Estimates for ideal, clean interfaces

[ML-estimated r2SCAN+rVV10] cubic CaTe(100) deposited on orthorhombic Pb3O4(110): work of separation = 0.5 J/m²
[ML-estimated r2SCAN+rVV10] cubic HfRu(100) deposited on orthorhombic perovskite BaTiO3(100) (remark: this method failed a lab check: work of separation): work of separation = 2.87 J/m²